# Properties predicted by machine learning for possibly hypothetical materials

When Y$_{0.5}$Bi$_{0.5}$LuO$_3$/BaHf$_{0.75}$Sn$_{0.25}$O$_3$, (001) orientation, at the in-plane lattice constant of SrZrO$_3$ is calculated with an ML model of a dielectric-dependent hybrid+SOC (remark: this method failed a lab check), the CBO (second layer relative to the first layer) is 0.6 eV. When amorphous Zr94Ti6 oxide is calculated with ML-DFT-r2SCAN (remark: a learned potential made the glass), the DC dielectric constant is 24. We ran ML-r²SCAN+rVV10 on UPaTc2Br2 (Pmma) and found that its shear modulus μ is 24 GPa. When a-Si–Al–La–Y–O (18.2 at.% Si, 7.6 at.% Al, 5.8 at.% La, 4.7 at.% Y and 63.6 at.% O) is calculated with ML-DFT-r2SCAN (remark: a learned potential made the glass), the form. energy is -3.2 eV/atom. When orthorhombic C$_{12}$H$_8$Cl$_4$O (#43) is calculated with ML-DFT-HSE06, the estimated bandgap energy is 4.4 eV. When a (10$\bar{1}$7)-oriented rhombohedral IrPd$_6$ surface (#166) is calculated with an ML model of the study of adsorption in HSE06 (starting from r²SCAN's structures), the H adsorption energy (HSE06) is -0.8 eV. We ran ML-HSE06+SOC on In$_{0.5625}$Ga$_{0.4375}$As$_{0.8125}$P$_{0.1875}$/GaP$_{0.3125}$Sb$_{0.6875}$, (001) orientation, at the in-plane lattice constant of Al$_{0.25}$Ga$_{0.75}$As (remark: this method failed a lab check) and found that its CBO (second layer relative to the first layer) is 0.5 eV. When triclinic Ba$_3$YFe$_3$N$_6$ (#2) is calculated with ML-DFT-r2SCAN, the hole effective mass m$_p$* is 4 mₑ. When tetragonal MgPdAu (#107) is calculated with ML-DFT-r2SCAN, the bulk modulus B$_0$ is 123 GPa. We ran ML-DFT-r2SCAN on a (111)-oriented orthorhombic LaCuC$_2$ surface (#38) and found that its surface energy per unit area is 1.0 J/m². When orthorhombic BaNi(SeO$_3$)$_2$ (#62) is calculated with ML-DFT-HSE06, the estimated bandgap energy is 4.8 eV. When amorphous Al63Mo37 oxynitride with 83% N is calculated with ML-r²SCAN with HSE06's shift (remark: a learned potential made the glass; this method failed a lab check), the estimated Tauc band gap is 3.0 eV. When a-Zn–B–O (25.2 at.% Zn, 19.8 at.% B and 55 at.% O) is calculated with ML-r²SCAN+rVV10 (remark: a learned potential made the glass), the energy of formation from the elements is -2.1 eV/atom. We ran ML-DFT-r2SCAN on tetragonal Ca$_{12}$Zr$_2$In$_9$Fe$_2$Sn$_7$ (#123) and found that its formation energy per atom is -0.5 eV/atom. When rhombohedral Ti$_3$Pt$_4$ (#148) is calculated with ML-DFT-r2SCAN, the plasma energy ħω_p is 2.3 eV. When Mg on Fe's site in Fe2O3 (C2/m) (in the growth that favours it most) is calculated with ML-r²SCAN with HSE06 band edges (remark: further charges may be stable), the defect formation enthalpy with the Fermi energy at midgap is 0.8 eV.